ML-DFT-r2SCAN gives Pd4IrLa7 (space group Cm) a ν of 0.38. ML-DFT-r2SCAN predicts that Pd4VSi (space group R-3m) has an elastic modulus (E) of 140 GPa. ML-DFT-r2SCAN predicts that Pd28Mo3Ag7Mg (space group P4/mmm) has an ε2 at 5 eV excluding the intraband (Drude) term of 5.2. ML-DFT-r2SCAN gives Y(SH)3 (space group P63/m) a r2SCAN-calculated gap in the absence of spin-orbit effects of 2.6 eV. ML-r²SCAN and HSE06 gives Na2VO6P (space group P21/c) an electronic polarizability of 11 Å³ per formula unit. ML-r²SCAN+U predicts that CoCdKO2 (space group Pbcn) has an energetic preference for ferromagnetism over the lowest-lying alternative ordering of -46 meV per magnetic atom. ML-r²SCAN+rVV10 and r²SCAN gives ScSbTe3 (space group R3m) a maximum piezoelectric energy-harvesting figure of merit (FOM) of 1.8 GPa. ML-r²SCAN+U gives rubidium nickel trifluoride (space group P63/mmc) a phonon free energy Fph(600 K) of -118 meV per atom. ML-r²SCAN+rVV10 gives HfTeSe4 (space group P2/m) a formation energy per atom including spin-orbit coupling of -0.7 eV/atom. ML-DFT-r2SCAN predicts that Zr2SiC2 (space group Pnma) has a negative of the ratio of the real to the imaginary part of the permittivity at 633 nm of 0.0. ML-DFT-r2SCAN predicts that Ca4N2S (space group Cmcm) has an energy separation between the two highest valence bands of 0.01 eV. ML-r²SCAN+SOC predicts that Zn2PbBr6 (space group C2/m) has a spin-splitting parameter α of the valence band of 0.000 eV Å. ML-DFT-r2SCAN predicts that Zn5Cu2Ir (space group I4/mmm) has an ε2 at 1 eV excluding the intraband (Drude) term of 35. ML-r²SCAN and r²SCAN+rVV10 gives InGaAsP (space group R3m) a maximum polar LO phonon wavenumber of 350 cm^-1. ML-DFT-HSE06 gives Pb2HfNaCsO6 (space group C2/c) a predicted minimum direct band gap with spin-orbit coupling of 2.8 eV. ML-DFT-r2SCAN gives SrIn2C2 (space group P63/mmc) a stabilisation energy of the electron polaron of 18 meV.